Estimates, from a fitted model

Columns: ML-estimated transverse sound velocity [km/s]; ML-estimated average volume per atom [Å³]; ML-estimated shear modulus [GPa]; ML-estimated highest phonon frequency [cm⁻¹]; ML-estimated energy of formation [eV/atom]
Sn6CoSr2: 2.02 26 27.2 195 -0.43
Mg3V2BaH2O10: 3.44 11.5 44.4 1762 -2.60
rhombohedral SiSe0.08C0.92 [R3m]: 6.9 11.1 159 901 -0.35
Te0.8S0.2O3: 3.33 12.5 57 1102 -1.06
SnBeSb2: 2.39 27 30.7 500 -0.01
Se6N2O11: 1.90 15.0 14.5 1162 -0.66
cubic ScCoSb [F-43m]: 2.91 18.5 58 256 -0.75
Ag2Se0.94S0.06: 1.20 20 12.5 231 -0.12
Eu0.7Sr0.3Se: 2.24 30 28.8 156 -2.33
Ba2La0.1Y0.9OsO6: 3.20 14.7 72 787 -2.79
tetragonal InAgGeTe4 [I-4]: 1.56 32 14.9 217 -0.22
RuLu2: 1.86 22 34.8 185 -0.45
CoHf2: 1.61 18.0 33.8 203 -0.35
SiC1.017Ge0.0045As0.0105: 7.6 10.4 185 882 -0.34
Fe3Pd5: 2.50 14.0 64 244 -0.14
Hf2Se3O10: 2.01 15.6 20.9 935 -2.05
Cu0.83Ag0.17BiTe2: 1.52 29 17.3 158 -0.19
GdCuGe: 2.51 19.6 49.7 222 -0.70